Estimates, from a fitted model

Columns: ML-estimated band gap [eV]; ML-estimated volume per atom [Å³]
Al0.51Ga1.49O3 (C2/m), 5.2 10.1
RbLi₃S₂, 4.2 19.9
orthorhombic SnZnSe₂ (Pmc2₁), 1.3 25
NaLaAg₂S₃, 2.3 22
Yb2Zr3HgSe7S3, 1.1 24
Cs₂KVS₄, 2.3 33
Li₂MgGe, 0.9 16.8
BaSe₀.₉₇S₀.₀₃O₄, 5.2 15.7
Ba₂Ni(BrO)₂, 2.7 22
LiAl₂S, 1.8 18.1
Cs₂AgBi₀.₅₄Sb₀.₄₆Br₆, 2.1 36
Fe6Ge5O16, 2.5 11.3
AgSbO2, 2.6 16.2
Cu3SnTe3, 0.43 24
InBi2Se4Cl, 1.1 27
Cd8NiTe7S2, 1.1 30